I-42m Cu2ZnGeSe4(001) with an I4/mmm Dy2O2Te(102) overlayer
functional: ML-r2SCAN+rVV10
remark: this method failed a lab check
work of separation: 0.81 J/m²